The following values are all machine-learning estimates of the named functional's results, rather than calculations or measurements. Some random noise has been added.

Result for an interstitial palladium atom added to the Ge4V complex in diamond cubic elemental silicon (Fd-3m, No. 227), ML-estimated HSE06 hybrid DFT level, neutral-interstitial binding energy: about 3.28 eV.
With the ML-estimated HSE06 hybrid DFT functional, the interstitial binding energy (relative to the existing neutral cluster and a distant neutral interstitial, positive if bound) for a vacancy with three Sb on neighbouring lattice sites in Si (silicon) with the chlorine interstitial attached works out to 2.74 eV.
ML-estimated r²SCAN+rVV10 relaxed work of separation (cost per unit area of detaching the film, with the impurity on the more favourable face) for the Nb(110)-on-V2C(111) interface carrying 1.0e15 oxygen atoms per square centimetre (remark: this method has passed no lab check, and failed one on pairs that react): 2.6 J m-2.
Q: What is the ML-estimated r²SCAN+rVV10 relaxed adhesion energy (work per area to split the interface, minimized over which surface keeps the impurity) for MoSi2(001) covered first with carbon impurities at 9.8e14 cm⁻² and then with Cu(001) (remark: this method has passed no lab check, and failed one on pairs that react)? A: 1.83 J m-2.
For Mg on Si's site next to interstitial O in diamond cubic Si (Fd-3m), ML-estimated HSE06 hybrid DFT gives the E_bind for neutral pair from neutral constituents (energy cost of separating the pair) as 1.26 eV.
Estimated binding energy (positive if they attract) (between neutral defects) for substitutional Te on the S site complexed with an interstitial Zn atom (Te_{S}–Zn_{i}) in 2H-molybdenum disulfide (ML-estimated HSE06 hybrid DFT): 0.37 eV.
Next is a nearest-neighbor Mo_{i}–Zn_{Si} pair in diamond cubic Si, where ML-estimated HSE06 hybrid DFT puts the complex binding energy (neutral defects, positive means attraction) at 2.4 eV.
